Machine-learning estimates, not calculations

crystal, space group, system, theory, "pair binding energy (Se_{P}^{+1} + C_{i}^{-1} + e⁻ -> (Se_{P}-C_{i})^{-1}, isolated defects minus complex) [eV]"
zinc blende indium phosphide, F-43m, Se–C complex (Se_{P}–C_{i}), estimated HSE06, 0.57